To the reader: each result here is what a machine-learned model estimates the named functional would give, not a calculation or measurement. Some random noise has been added.

The table lists the ML-r2SCAN relaxed separation energy per unit area for the Li(110)/ZnO(101̄0) (wurtzite type) stack with 7.0e14 boron atoms per square centimetre between the layers (remark: not checked against measurements) as 1.63 J/m2.
Method: ML-r2SCAN; property: work of separation (relaxed separated slabs minus the joined interface, per unit area, with the impurity on its preferred side); structure: the Cr(110)/VC(001) (rock salt type) interface after the addition of 9.1 phosphorus atoms per square nanometre (remark: not checked against measurements); value: about 0.8 J/m2.
ML-r2SCAN puts the separation energy per unit area (after relaxation, impurity kept on the side that minimizes the energy) for the Rh(111)/SiO₂(101) (α-cristobalite structure) interface after the addition of an amount of hydrogen equivalent to 0.83 ML (remark: not checked against measurements) at about 0.23 J/m2.
Result for a layer of Sn(100) on a substrate of Ta-terminated Ta₂N(0001) (ε-Fe2N type) with 2.5e14 atoms/cm² of chlorine sandwiched between them (remark: this method has passed no lab check, and failed one on pairs that react), ML-r2SCAN+rVV10 level, film-substrate work of separation (including relaxation, with the impurity remaining on the surface where it is more stable): 2.4 J/m2.
ML-r2SCAN+rVV10 | the Mo(110)/HfO₂(111) (baddeleyite structure) junction incorporating fluorine at a coverage of 0.14 ML (remark: this method failed a lab check: a work of adhesion's change between two substrates) | film-substrate work of separation (including relaxation, with the impurity remaining on the surface where it is more stable) | 1.89 J/m2
In the case of a film of Cu(001) on W₂C(111) (ζ-Fe2N type) with a sheet density of 1.2e15 hydrogen atoms per cm² at the interface (remark: this method has passed no lab check, and failed one on pairs that react), the work of separation (relaxed, with the impurity staying on whichever surface gives the lower energy) from ML-r2SCAN+rVV10 is 2.50 J/m2.
For a film of Pt(111) on AlF₃(011̄2) (rhombohedral trifluoride type) with phosphorus at an areal density of 2.1 nm^-2 at the interface (remark: not checked against measurements), we find the ML-r2SCAN relaxed adhesion energy (work per area to split the interface, minimized over which surface keeps the impurity) to be 0.1 J/m2.
For the Rh(001)/La₂O₃(0001) (A-type sesquioxide type) interface with hydrogen at an areal density of 5.6 nm^-2 (remark: this method failed a lab check: a work of adhesion's change between two substrates), the separation energy per unit area (after relaxation, impurity kept on the side that minimizes the energy) at the ML-r2SCAN+rVV10 level of theory is 1.2 J/m2.
The ML-r2SCAN result for the relaxed work of separation (cost per unit area of detaching the film, with the impurity on the more favourable face) of Sn(100) bonded to NbC(001) (rock salt type) with aluminum at a dose of 7.3e14 cm^-2 in between (remark: not checked against measurements) is about 0.9 J/m2.
For the interfacial work of separation for Ru(0001) deposited over boron at an areal density of 10.3 nm^-2 on B-terminated ZrB₂(0001) (aluminium diboride type) (remark: not checked against measurements), the ML-r2SCAN value is about 3.33 J/m2.
For the Y(0001)/Ta₂C(011̄1) (anti-CdI2 type) stack with chlorine at an areal density of 4.3 nm^-2 between the layers (remark: this method has passed no lab check, and failed one on pairs that react), the relaxed work of separation (impurity left on the energetically preferred surface) expected from ML-r2SCAN+rVV10 is 2.5 J/m2.
In this work, the interfacial work of separation for La(111) in contact with B-terminated Ta₂B(001) (CuAl2 type) across an interface containing 9.7e14 oxygen atoms per square centimetre (remark: this method has passed no lab check, and failed one on pairs that react) at the ML-r2SCAN+rVV10 level is about 0.8 J/m2.
Turning to the interface between TiN(001) and SiO₂(001) (α-cristobalite structure) containing zirconium at a coverage of 0.50 ML (remark: not checked against measurements), the ML-r2SCAN relaxed separation work (lower of the values for leaving the impurity on the film or on the substrate) amounts to 2.48 J/m2.
Applied to an overlayer of CuAu(101) on TaSi₂(112̄1) (C40 type) with 6.1e14 atoms/cm² of fluorine at the buried interface (remark: this method has passed no lab check, and failed one on pairs that react), ML-r2SCAN+rVV10 gives the work of separation as about 1.1 J/m2.
